crystal, theory, remark, electron barrier [eV]
"film of cubic HfC(100) on monoclinic As2Se3(010), coincidence cell 2", ML-r2SCAN+rVV10 with HSE06 band edges, this method failed a lab check, 0.85